Estimates for ideal, clean interfaces

Formula, Theory, Remark, Work of separation [J/m²]
Pnma Ru2Si(001) on Im-3m W(110), ML-r2SCAN+rVV10, -, 5.07
NdMg2 (111) on yttrium orthoferrite (110), ML-r2SCAN+rVV10, this method failed a lab check: work of separation, 2.93
molybdenum monocarbide (11-20) on MgBe2N2 (0001), ML-r2SCAN+rVV10, this method failed a lab check: work of separation, 2.05
V3B4 (001) on cesium auride (110), ML-r2SCAN+rVV10, this method failed a lab check: work of separation, 1.34
ScPt3 (110) on MgMoN2 (0001), ML-r2SCAN+rVV10, this method failed a lab check: work of separation, 2.95
copper disulfide (110) on yttrium sesquicarbide (110), ML-r2SCAN+rVV10, -, 3.24
diyttrium carbide (10-14) on aluminum nitride (11-20), ML-r2SCAN+rVV10, this method failed a lab check: work of separation, 3.07
erbium arsenide (100) on Zr3Te (110), ML-r2SCAN+rVV10, -, 2.32
indium monosulfide (100) on BaCu2O2 (001), ML-r2SCAN+rVV10, -, 1.02
CuAu3 (110) on YNiSb (110), ML-r2SCAN+rVV10, this method failed a lab check: work of separation, 2.34
P4/mbm V3B2(100) on Fm-3m ZrN(100), ML-r2SCAN+rVV10, -, 3.29
silver subfluoride (10-10) on iron monosilicide (110), ML-r2SCAN+rVV10, this method failed a lab check: work of separation, 2.09